Formula  Method  Remark  Tensile modulus [GPa]
amorphous Sn67Sb20Hf13 oxide  ML-r2SCAN+rVV10  a learned potential made the glass  124
ZnO–Ga₂O₃–SnO₂ glass (68.3 mol% ZnO, 24.2 mol% Ga₂O₃, 7.5 mol% SnO₂)  ML-r2SCAN+rVV10  a learned potential made the glass  100
amorphous Mg84Ni10Al6 oxide  ML-r2SCAN+rVV10  a learned potential made the glass  125
non-crystalline Mo₇₆Nb₂₄ (at.%)  ML-DFT (r2SCAN)  a learned potential made the glass; the modulus is about 15% above a fully relaxed glass's  151
non-crystalline Zr₇₂Ta₁₉Si₉ (at.%)  ML-DFT (r2SCAN)  a learned potential made the glass; the modulus is about 15% above a fully relaxed glass's  85
amorphous Zn55Si45 oxide  ML-r2SCAN+rVV10  a learned potential made the glass  75
TiO₂–HfO₂–Ta₂O₅ glass (51.6 mol% TiO₂, 38.5 mol% HfO₂, 9.9 mol% Ta₂O₅)  ML-r2SCAN+rVV10  a learned potential made the glass  124
Si₀.₉Y₀.₀₇Ca₀.₀₃O₁.₂₂N₀.₄₈ glass  ML-r2SCAN+rVV10  a learned potential made the glass  110
HfO₂–ZrO₂–Al₂O₃ glass (53.4 mol% HfO₂, 33 mol% ZrO₂, 13.6 mol% Al₂O₃)  ML-r2SCAN+rVV10  a learned potential made the glass  148
non-crystalline Ni₇₄Cu₁₀B₁₆ (at.%)  ML-DFT (r2SCAN)  a learned potential made the glass; the modulus is about 15% above a fully relaxed glass's  124
non-crystalline Fe₆₆W₆B₂₈ (at.%)  ML-DFT (r2SCAN)  a learned potential made the glass; the modulus is about 15% above a fully relaxed glass's  201
amorphous Zr61W39  ML-DFT (r2SCAN)  a learned potential made the glass; the modulus is about 15% above a fully relaxed glass's  91
Al₀.₅₅Ca₀.₄₅O₀.₄₂N₀.₅₇ glass  ML-r2SCAN+rVV10  a learned potential made the glass  122
amorphous Ti73B27 oxide  ML-r2SCAN+rVV10  a learned potential made the glass  101
Al₀.₇Hf₀.₁₃Si₀.₀₉La₀.₀₈O₀.₆₄N₀.₆₄ glass  ML-r2SCAN+rVV10  a learned potential made the glass  169
Ni₅₃Si₃₉P₈ glass (at.%)  ML-DFT (r2SCAN)  a learned potential made the glass; the modulus is about 15% above a fully relaxed glass's  146
SiO₂–La₂O₃–Al₂O₃ glass (81.7 mol% SiO₂, 13.6 mol% La₂O₃, 4.7 mol% Al₂O₃)  ML-r2SCAN+rVV10  a learned potential made the glass  70
Hf₀.₆₁Al₀.₂La₀.₁₉O₀.₈₁N₀.₆₆ glass  ML-r2SCAN+rVV10  a learned potential made the glass  135
ZnO–GeO₂ glass (64 mol% ZnO, 36 mol% GeO₂)  ML-r2SCAN+rVV10  a learned potential made the glass  81
Ag₃₈Sb₆Te₅₆ glass (at.%)  ML-r2SCAN+rVV10  a learned potential made the glass  33.3
MgO–SiO₂–HfO₂–B₂O₃ glass (38.1 mol% MgO, 34.9 mol% SiO₂, 21.2 mol% HfO₂, 5.8 mol% B₂O₃)  ML-r2SCAN+rVV10  a learned potential made the glass  101
Si₀.₇₈Hf₀.₂₂O₁.₆₉N₀.₂₁ glass  ML-r2SCAN+rVV10  a learned potential made the glass  87
amorphous Sn47Ga45Te8 oxide  ML-r2SCAN+rVV10  a learned potential made the glass  121
Ge₂₂Si₁₀Se₆₈ glass (at.%)  ML-r2SCAN+rVV10  a learned potential made the glass  13.7